Please note that all values here are machine-learned estimates of the indicated method's results, not actual calculations or measurements. Some random noise has been added.

ML-estimated r2SCAN+rVV10 | CuAu (101) on YOF (0001) with H at a coverage of 0.89 ML where the two meet (remark: this method failed a lab check: a work of adhesion's change between two substrates) | relaxed separation work (lower of the values for leaving the impurity on the film or on the substrate) | 0.5 J m-2
Modelling As on P's site next to interstitial Au in zinc-blende InP (F-43m) with ML-estimated HSE06, one finds that the binding energy E_b (isolated defects minus complex) for neutral pair from neutral constituents is 0.2 eV.
According to ML-estimated r2SCAN, the separation energy per unit area (after relaxation, impurity kept on the side that minimizes the energy) for Cu (111) on MgGa$_2$O$_4$ (001) with N at a coverage of 0.56 ML where the two meet (remark: not checked against measurements) equals 0.1 J m-2.
Evaluating the relaxed work of separation (cost per unit area of detaching the film, with the impurity on the more favourable face) for NaF (001) covered first with an amount of H equivalent to 0.87 ML and then with Au (111) (remark: this method failed a lab check: a work of adhesion's change between two substrates) with ML-estimated r2SCAN+rVV10 gives about 0.30 J m-2.
Using ML-estimated HSE06, we find that the binding energy for neutral defects (isolated defects minus complex) for the Au_{Si}–B_{Ge} complex in zinc-blende Si0.5Ge0.5 (an ordered alloy) is 0.3 eV.
For a copper–selenium defect pair (Cuᵢ–Se(O)) in bixbyite In₂O₃ (No. 206), the ML-estimated HSE06 binding energy E_b (energy released on pairing) for neutral defects is about -0.3 eV.
Applied to Ag on Si's site next to Au on Si's site in 3C-SiC (F-43m), ML-estimated HSE06 gives the pairing energy (> 0 is attractive) for neutral pair from neutral constituents as 1.20 eV.
For an interstitial N atom at the buried interface of IrO$_2$-covered Si (110) (remark: an idealized interface), the segregation energy per dopant atom expected from ML-estimated r2SCAN is about -2.1 eV.
In the ML-estimated r2SCAN description of Bi at a site normally held by Si at an interface site in the IrSi (MnP type)/SiGe (001) stack (remark: an idealized interface), the segregation energy per atom (most stable interface position minus a position inside the semiconductor) is -0.6 eV.
Using ML-estimated HSE06, we find that the binding energy (positive if they attract) (between neutral defects) for Si on O's site next to Ta on Ce's site in ceria (CeO2) (Fm-3m) is about 3.1 eV.
